Estimates, from a fitted model

Columns: ML-estimated lattice thermal conductivity [W/(m K)]; ML-estimated bulk modulus [gigapascals]
CaSb4Cu8, 0.9 83
YSiS3, 3.0 44.0
TiSiRh2, 7.0 217
TaAlSiSb4, 3.3 52
CdTe0.92Se0.08, 3.4 42.0
cubic Ni4Sb3.6Sn8.4 (Im-3, no. 204), 2.4 82
BaCd2Bi2, 1.3 36.8
Tb2CdO4, 5.1 133
Sr7Cu44Sb23, 1.0 74
CoSB4, 38 175
Cu0.73Ag0.27InTe2, 2.2 40.0
orthorhombic EuNiCd (Pnma, no. 62), 2.4 52
CaNaBi, 1.5 32.3
Ca2Zn7As6, 2.0 62
Nb0.255Ti0.595CoSb, 5.7 138
In3Os2Pt4, 2.4 197
FeCo4, 28 174
BeTe4Cu2Ge, 5.5 57
tetragonal La3PrFe8As8 (I4/mmm, no. 139), 3.4 85
ZrIr2B2, 13 261
Tl4Se3, 0.53 22.1
Al2TeRu, 4.0 97
AlFe2Mo, 17 191
LaScS3, 2.5 79
LuCoSn, 4.1 103
YbZn2Bi2, 2.2 46.0
YAl2Pd, 5.6 100
YGeBi3Te7, 0.52 37.8
LuSr0.41Co0.59Sb, 3.1 71
OsNiSb6, 2.6 91
CuIn0.34Al0.66Te2, 4.0 49.0
K2GeBi2TeS4, 0.58 26.5